{"compound": "film of Ti₂AlC(0001) on Cu₃NbSe₄(100)", "method": "ML-r²SCAN+rVV10 with HSE06 band edges", "remark": "this method failed a lab check", "Φ_Bn [eV]": 0.84}
{"compound": "Ag5 Ga1 S4", "space_group": "P2₁/m, no. 11", "method": "ML-r²SCAN+rVV10", "incompressibility [GPa]": 57}
{"compound": "Re3Al", "space_group": "Pm-3n", "method": "ML-DFT (r2SCAN)", "E_form [eV per atom]": 0.01}
{"compound": "Co2 Rh2 Ru1(1 0 0) surface", "space_group": "P4/m, no. 83", "method": "ML-DFT (r2SCAN)", "vacuum work function [eV]": 4.50}
{"compound": "Gd1 Hg1 Rb1 S3", "space_group": "Cmcm, no. 63", "method": "ML-r²SCAN+rVV10", "effective mass of holes [m0]": 1.23}
{"compound": "C6H6FeN3O2S", "space_group": "P-1", "system": "at 300 K", "method": "ML-r²SCAN+U", "isotopically pure κ_ph [W/(m·K)]": 1.69}
{"compound": "SnO₂(101) on top of HfO₂(011) [Pbca], coincidence cell 3", "method": "ML-r²SCAN+rVV10", "remark": "this method failed a lab check", "work of separation W_sep [J m⁻²]": 2.02}
{"compound": "Fe2 Ir6 Rh1", "space_group": "P1̄, no. 2", "method": "ML-DFT (r2SCAN)", "electron-phonon resistivity at 300 K [micro-ohm cm]": 45.5}
{"compound": "Hf1 O9 V3", "space_group": "Pc, no. 7", "method": "ML-r²SCAN+U and HSE06", "electronic dielectric constant": 4.07}
{"compound": "Hf–Ti–Si–Y–O glass (15.3 at.% Hf, 10.5 at.% Ti, 4.4 at.% Si, 3.7 at.% Y and 66 at.% O)", "method": "ML-r²SCAN+rVV10", "remark": "a learned potential made the glass", "modulus of elasticity [GPa]": 124}
{"compound": "Ag1 Cu1 Zn4", "space_group": "P4/mmm, no. 123", "method": "ML-DFT (PBEsol)", "electron-phonon resistivity at 300 K [micro-ohm cm]": 5.6}
{"compound": "Ag2 Ge1 Hg1 S4", "space_group": "Pmn2₁, no. 31", "system": "Ag diffusing interstitially, ion charge: 1, path: the easiest", "method": "ML-HSE06 on a learned potential's paths", "migration barrier [eV]": 0.21}
{"compound": "Fe1 P3 S9", "space_group": "Cc, no. 9", "method": "ML-hybrid DFT (HSE06)", "estimated energy gap [eV]": 1.93}
{"compound": "Zn₀.₄₃₇₅Cd₀.₅₆₂₅Se/In₀.₀₆₂₅Al₀.₅₆₂₅Ga₀.₃₇₅As heterostructure on a (001) GaAs substrate", "method": "ML-HSE06 + SOC", "remark": "this method failed a lab check", "VBO (Zn₀.₄₃₇₅Cd₀.₅₆₂₅Se relative to In₀.₀₆₂₅Al₀.₅₆₂₅Ga₀.₃₇₅As) [eV]": -0.50}
{"compound": "Au3 Ge3 Ru1 Sn4 Y3", "space_group": "P6₃mc, no. 186", "method": "ML-DFT (r2SCAN)", "plasma energy [eV]": 2.71}
{"compound": "Li4ScCr3Si4O16", "space_group": "P2", "system": "(001) surface, from the bulk band edges", "method": "ML-hybrid DFT (HSE06)", "ionization energy [eV]": 7.56}